Read every value below as a machine-learned estimate of what the stated method would give, not as a calculation or measurement. Some random noise has been added.

Our surrogate HSE06 estimate of the pair binding energy (energy of the isolated neutral defects minus that of the neutral pair) for the Pd_i defect directly beside substitutional Al in Ge is 1.2 eV.
Within the surrogate r2SCAN approximation, the relaxed work of separation (impurity left on the energetically preferred surface) for a film of Ru(0001) on SrF2(111) (fluorite structure) with 12.2 atoms/nm² of Mn at the interface (remark: not checked against measurements) takes the value 0.6 J/m2.
With the surrogate HSE06 functional, the neutral binding energy (referenced to the two isolated neutral defects, positive if pairing is favoured) for a complex of one Al atom in place of a host Si atom and one Zn atom in place of a host Si atom at nearest-neighbour separation in silicon works out to 0.5 eV.
In the case of substitutional Se on the O site as a nearest neighbour of Bi substituting for Al in θ-Al2O3 (remark: all defects neutral), the pairwise binding energy from surrogate HSE06 is -0.2 eV.
Surrogate HSE06 | a defect pair in rutile GeO2 with Sb occupying one Ge site next to a single Ga atom replacing Ge | binding energy (neutral pair relative to its separate neutral parts, positive if bound) | 3.3 eV
Surrogate r2SCAN | the Au(001)/scheelite-type CaWO4(001) junction incorporating S at a dose of 3.7e14 cm^-2 (remark: not checked against measurements) | interfacial work of separation (both surfaces relaxed, impurity retained by the one that binds it more strongly) | 0.0 J/m²
The binding energy (neutral pair relative to its separate neutral parts, positive if bound) for an extra C atom between lattice sites paired with the O_i defect at nearest-neighbour distance in cubic BN, according to surrogate HSE06, is about 3.2 eV.
